Calculated results with some random noise added

| crystal | symmetry | system | method | remark | result |
|---|---|---|---|---|---|
| Sc2O3 | Ia-3 | Cu migration by the interstitial mechanism, bixbyite, charge +2, unpaired electrons: 1 | approximate r²SCAN | - | migration barrier for 3D percolation 0.81 eV |
| rhombohedral AlLaO3 | - | Cu(i) migration, +1 charge state | approximate r²SCAN | - | migration barrier for 3D percolation 1.01 eV |
| diamond-cubic Ge | - | As(i) migration, +1 charge state | approximate r²SCAN | - | migration barrier for 3D percolation 0.13 eV |
| β-Ga2O3 | - | vacancy-assisted diffusion of substitutional hafnium on gallium sites, -2 charge state | approximate r²SCAN | r2SCAN's barrier changed by -0.35 eV from the smaller supercell to the larger, so it may not be converged in the cell's size | barrier to migration in the [0 1 0] direction 2.6 eV |
| θ-Al2O3 | - | C(i) migration, -2 charge state | approximate HSE | - | barrier to migration in the [0 1 0] direction 1.44 eV |
| fluorite-type NiSi2 | - | vacancy-assisted diffusion of substitutional silver on nickel sites | approximate r²SCAN | In r2SCAN the search met a form with two or more host atoms on other elements' sites, 3.2 eV under the path's top | migration barrier for 3D percolation 3.36 eV |
| hexagonal La2O3 | - | Ga(i) migration, +3 charge state | approximate HSE | The lowest form's or the saddle's largest moves, in the smaller cell and then in HSE06, add up to over 0.8 Å, so HSE06's value is less sure | migration energy in the (0 0 1) plane 1.34 eV |
| diamond-cubic Si | - | vacancy-assisted diffusion of substitutional gallium on silicon sites, neutral, unpaired electrons: 1 | approximate r²SCAN | - | migration barrier for 3D percolation 1.65 eV |
| fcc Au | - | vacancy-assisted diffusion of substitutional tungsten on gold sites | approximate r²SCAN | - | migration barrier for 3D percolation 1.58 eV |
| bixbyite In2O3 | - | As(i) migration, +3 charge state | approximate HSE | - | migration barrier for 3D percolation 1.68 eV |